Estimates for ideal, clean interfaces

compound & functional & remark & work of interfacial separation [J m⁻²] \\
\hline
Pm-3m Ba3SnO(111) on F-43m GaAs(111)A & estimated r2SCAN+rVV10 & this method failed a lab check: work of separation & 1.66 \\
hexagonal Co (0001)/cubic Rb$_{2}$O (111) interface & estimated r2SCAN+rVV10 & this method failed a lab check: work of separation & 0.66 \\